Estimates for ideal, clean interfaces

According to ML-estimated r2SCAN+rVV10, R-3 CaSnO3(10-14) on I4/mmm BaO2(001) has a work of separation of 0.63 J/m².

According to ML-estimated r2SCAN+rVV10, orthorhombic SrZnO2 (001) covered by α2-Ti3Al (0001) (remark: this method failed a lab check: work of separation) has a work of separation of 3.58 J/m².

According to ML-estimated r2SCAN+rVV10, monoclinic MoO2 (010) covered by fluorite-type NiSi2 (110) has a work of separation of 1.65 J/m².

According to ML-estimated r2SCAN+rVV10, hexagonal Al5C3N (0001) covered by rhombohedral Pt2Te3 (0001) (remark: this method failed a lab check: work of separation) has a work of separation of 0.43 J/m².

At the ML-estimated r2SCAN+rVV10 level, Cmcm YSi(001) on Fm-3m Mg2Sn(111) (remark: this method failed a lab check: work of separation) shows a work of separation of 1.29 J/m².

At the ML-estimated r2SCAN+rVV10 level, rock-salt NdN (100) covered by tetragonal Cu2ZnGeS4 (001) shows a work of separation of 1.36 J/m².

At the ML-estimated r2SCAN+rVV10 level, fluorite-type DyH2 (111) covered by TiSi2 (001) [Fddd] shows a work of separation of 2.09 J/m².

At the ML-estimated r2SCAN+rVV10 level, the Pb (111)/LiAlO2 (100) interface (remark: this method failed a lab check: a work of adhesion's change between two substrates) shows a work of separation of 0.35 J/m².

At the ML-estimated r2SCAN+rVV10 level, C2/m HgCdO2(11-1) on P-421m BaS3(001) shows a work of separation of 0.52 J/m².

According to ML-estimated r2SCAN+rVV10, hexagonal WB2 (0001) covered by hexagonal Ta3AlC2 (0001) has a work of separation of 6.85 J/m².

At the ML-estimated r2SCAN+rVV10 level, tetragonal SnO2 (100) covered by WC-type ZrTe (10-10) (remark: this method failed a lab check: work of separation) shows a work of separation of 0.33 J/m².

According to ML-estimated r2SCAN+rVV10, monoclinic CaGa4O7 (110) covered by cubic NiAl (110) (remark: this method failed a lab check: work of separation) has a work of separation of 1.97 J/m².

According to ML-estimated r2SCAN+rVV10, Cmc21 Si2N2O(110) on F-43m CuCl(110) has a work of separation of 0.84 J/m².

At the ML-estimated r2SCAN+rVV10 level, monoclinic CuAl (10-1) covered by trigonal Sc2C (01-11) shows a work of separation of 2.68 J/m².

According to ML-estimated r2SCAN+rVV10, rhombohedral Th3N4 (0001) covered by hexagonal TlInS2 (0001) has a work of separation of 0.37 J/m².

At the ML-estimated r2SCAN+rVV10 level, tetragonal Mo2B (101) covered by orthorhombic PtGe (001) shows a work of separation of 3.49 J/m².

At the ML-estimated r2SCAN+rVV10 level, hexagonal MnBi (10-10) covered by tetragonal Sn (100) shows a work of separation of 0.92 J/m².

According to ML-estimated r2SCAN+rVV10, Pnnm PtGe2(110) on P6/mmm LaGa2(10-11) has a work of separation of 1.76 J/m².

According to ML-estimated r2SCAN+rVV10, hexagonal MoTe2 (0001) covered by cubic YIr2 (111) (remark: this method failed a lab check: work of separation) has a work of separation of 1.65 J/m².

At the ML-estimated r2SCAN+rVV10 level, wurtz-stannite Cu2HgSiSe4 (010) covered by orthorhombic Ag3Sn (100) (remark: this method failed a lab check: work of separation) shows a work of separation of 0.64 J/m².

At the ML-estimated r2SCAN+rVV10 level, orthorhombic MoP2 (021) covered by orthorhombic Cu2SnTe3 (101) shows a work of separation of 1.24 J/m².

According to ML-estimated r2SCAN+rVV10, the Na (110)/MoO3 (100) interface (remark: this method failed a lab check: a work of adhesion's change between two substrates) has a work of separation of 2.26 J/m².

At the ML-estimated r2SCAN+rVV10 level, scheelite CaWO4 (001) covered by hexagonal MgB2 (0001) (remark: this method failed a lab check: work of separation) shows a work of separation of 0.69 J/m².

At the ML-estimated r2SCAN+rVV10 level, cubic Si (100) covered by cubic FeCo (110) (remark: this method failed a lab check: work of separation) shows a work of separation of 3.37 J/m².

At the ML-estimated r2SCAN+rVV10 level, tetragonal TaMoN (001) covered by tetragonal W5Si3 (100) shows a work of separation of 1.85 J/m².

According to ML-estimated r2SCAN+rVV10, trigonal MgAl2C2 (10-11) covered by body-centered tetragonal In (101) (remark: this method failed a lab check: work of separation) has a work of separation of 0.83 J/m².

At the ML-estimated r2SCAN+rVV10 level, cubic Laves phase ZrW2 (110) covered by monoclinic MoO2 (100) shows a work of separation of 2.95 J/m².

At the ML-estimated r2SCAN+rVV10 level, Cmcm YGe3(010) on R-3m CaCN2(11-20) (remark: this method failed a lab check: work of separation) shows a work of separation of 0.92 J/m².

According to ML-estimated r2SCAN+rVV10, Fm-3m Al(111) on C2/m Ni3Sn4(001) has a work of separation of 1.87 J/m².

At the ML-estimated r2SCAN+rVV10 level, hexagonal Mg (0001) covered by β-MoTe2 (001) shows a work of separation of 0.68 J/m².

According to ML-estimated r2SCAN+rVV10, Cmcm NiB(010) on Pnnm OsP2(101) (remark: this method failed a lab check: work of separation) has a work of separation of 2.74 J/m².

At the ML-estimated r2SCAN+rVV10 level, P63/mmc Hf(0001) on I-42d ZnGeAs2(101) (remark: this method failed a lab check: work of separation) shows a work of separation of 2.64 J/m².